crystal & symmetry & theory & valence-band separation E_v1 − E_v2 within the VBM spin channel [eV] \\
\hline
NiO6TeTi & P21/c & ML-DFT (r2SCAN) & 0.003 \\
La2MnO6Zn & C2/m & ML-r2SCAN+U & 0.045 \\
CeO6ReSr2 & C2/m & ML-r2SCAN+U & 0.213 \\
Fe2Li3Se4 & Pnma & ML-r2SCAN+rVV10 & 0.000 \\
CaMn2P2 & P-3m1 & ML-DFT (r2SCAN) & 0.010 \\
GdNaPo2 & R-3m & ML-r2SCAN+rVV10 & 0.008 \\
Cl3CrCsI3Li2 & P-1 & ML-r2SCAN+U+rVV10 & 0.089 \\
CaCeFe2O6 & C2 & ML-DFT (r2SCAN) & 0.125 \\
AgF5Mn & P21212 & ML-DFT (r2SCAN) & 0.011 \\
B2CrHoO6 & C2/c & ML-r2SCAN+U & 0.077 \\
NiMn3F8 & C222 & ML-r2SCAN+U & 0.035 \\
O8RuSbSr4 & Cmmm & ML-DFT (r2SCAN) & 0.130 \\
AgCe3S7Sn & P63 & ML-DFT (r2SCAN) & 0.000 \\
B2Ba2Fe2O18P4Zn & P-1 & ML-r2SCAN+U & 0.428 \\
K2MnMgCl6 & P-1 & ML-r2SCAN+U+rVV10 & 0.060 \\
Cr4Ga2Se12ZnZr & P-3m1 & ML-r2SCAN+rVV10 & 0.005 \\
BrFIU & R3m & ML-r2SCAN+rVV10 & 0.006 \\
F6FeInTl & I-4m2 & ML-DFT (r2SCAN) & 1.788 \\
Co2CuO8PdSr4 & Cc & ML-r2SCAN+U & 0.010 \\
CuF5Ga & Immm & ML-DFT (r2SCAN) & 0.708 \\
GdMo2O9Sb & C2/c & ML-DFT (r2SCAN) & 0.000 \\
CsGa2O6Ru & Cmcm & ML-r2SCAN+rVV10 & 0.008 \\
Gd3Y5O12 & P1 & ML-DFT (r2SCAN) & 0.000 \\
BrCl5Cs2U & Cm & ML-r2SCAN+U & 0.015 \\